crystal, symmetry, theory, mean electron effective mass [electron masses]
AgBiLaO11Sb3, P-1, ML-r²SCAN, 0.56
H3LaO12S3, P63, ML-r²SCAN, 41
GdLi2NO3Si, Cm, ML-r²SCAN, 3.9
O9Rb4Re2, P21, ML-r²SCAN, 11.0
GaInMg4MnSe8, P-1, ML-r²SCAN, 0.266
Ta2Nb4Si2O17, R3, ML-r2SCAN+rVV10, 4.1
palladium(II) iodate, Pbca, ML-r2SCAN+rVV10, 2.19
O5S2Zn, P21/c, ML-r²SCAN, 2.66
lead(IV) fluoride, I41/a, ML-r²SCAN, 0.57
CrMoO6, P-1, ML-r2SCAN+rVV10, 2.34
MoNi3O10Te2, P212121, ML-r2SCAN+U, 9.1
BaCuLaTe3, P-3, ML-r2SCAN+rVV10, 0.57
AlCa2CsF8, P-1, ML-r²SCAN, 0.58
Al2Au3GaS4Se2, R-3m, ML-r²SCAN, 0.30
NiO4Pr2, P42/ncm, ML-r2SCAN+U, 0.79
CaHfO8V2, I-4m2, ML-r²SCAN, 1.02